Ge3SbP3 (Pnma) by ML-HSE06 => predicted band gap 0.72 eV
(0 0 1) LiIO₃ surface (P2₁2₁2₁) by ML-r²SCAN+rVV10 => ionization energy 7.23 eV
Ba3MgAg12Pt4 (P3m1) by ML-PBEsol => phonon-limited resistivity at 300 K 19.1 μΩ cm
AlGaN₂(000-1)/LaSi₂ interface by ML-r²SCAN => interface energy 0.59 J/m²
SrMoN₃ (P1), S incorporated on the N sublattice by ML-r²SCAN with HSE06 band edges (remark: further charges may be stable) => transition level above valence band (+1/0) 1.24 eV
SrCa4As8 (C2/m), Sr vacancy, in the growth that favours it most by ML-r²SCAN with HSE06 band edges (remark: further charges may be stable) => formation energy with Fermi level in mid gap 1.84 eV
(1 1 1) Pb₂CaK₃O₇ surface (Pmmm) by ML-r²SCAN => work function 4.33 eV
Nb (Im-3m), dilute Si solute by ML-r²SCAN => heat of solution from its element -1.10 eV
Ga₀.₅₆₂₅In₀.₄₃₇₅As/In₀.₀₆₂₅Al₀.₃₇₅Ga₀.₅₆₂₅As (substrate: GaAs(110)) by ML-HSE06 + spin-orbit coupling (remark: this method failed a lab check) => hole barrier from the first layer into the second 0.37 eV
BaMnTeO₆ (P312) by ML-HSE06 => electronic permittivity 3.76
Ni₃Ga₂Ge (Pnma) by ML-r²SCAN => mean linear thermal expansion at 300 K 12.7 ppm/K
3C-SiC(110)/Hf₄CuSi₄ interface by ML-r²SCAN with HSE06 band edges (remark: this method failed a lab check) => electron barrier 0.44 eV
glassy Al₀.₄₁Sc₀.₃₄Si₀.₂₅O₁.₆₂₅ by ML-r²SCAN (remark: a learned potential made the glass) => predicted gap with tail states 4.24 eV
BaSc₃Mn₃Te₄O₁₈ (P-1) by ML-r²SCAN => mean electron mass 1.30 m_e
Rb₃Ba₁₅Bi₄As₂ (P4₂nm) by ML-HSE06 => predicted band gap 0.00 eV
cubic CdS(111)A with a rhombohedral Pt₃Te₄(0001) overlayer by ML-r²SCAN+rVV10 (remark: this method failed a lab check) => work of separation 0.46 J/m²
Rh(001)/ZrO₂(111) (baddeleyite structure) stack by ML-r²SCAN+rVV10 with HSE06 band edges => electron barrier 1.86 eV
CsCdScTe₃ (Cmcm) by ML-r²SCAN+rVV10 => mean electron mass 0.92 m_e
cubic LaPt₂(111)/cubic BaZrO₃(110) contact by ML-r²SCAN+rVV10 with HSE06 band edges (remark: this method failed a lab check) => electron barrier 0.61 eV
CoCu2(AsO4)2 (P21/c) by ML-r²SCAN and HSE06 => electronic permittivity 3.61
AlSb₀.₆₂₅P₀.₃₇₅/Ga₀.₀₆₂₅In₀.₉₃₇₅P (substrate: InP(001)) by ML-HSE06 + spin-orbit coupling (remark: this method failed a lab check) => electron barrier from the first layer into the second -0.47 eV
anti-bixbyite Mg₃P₂(110)/cubic AlAs(100) by ML-r²SCAN+rVV10 with HSE06 band edges => valence offset (film less substrate) -0.61 eV
Ga₀.₄₃₇₅In₀.₅₆₂₅As/In₀.₅Al₀.₁₂₅Ga₀.₃₇₅As₀.₈₁₂₅Sb₀.₁₈₇₅ (substrate: GaAs(001)) by ML-HSE06 + spin-orbit coupling (remark: this method failed a lab check) => electron barrier from the first layer into the second 0.21 eV
RbNaTeO₄ (Pmc2₁) by ML-r²SCAN (remark: without LO-TO splitting) => top optical phonon 795 cm-1